Mg3Se2S (Immm) was studied in ML-r²SCAN+rVV10 shifted to the HSE06 gap, where its predicted onset energy in excess of the band gap Eg equals 0.813 eV. C28H40O2 (I422, #97) was studied in ML-r²SCAN+rVV10 shifted to the HSE06 gap, where its predicted onset energy in excess of the band gap Eg equals 0.070 eV.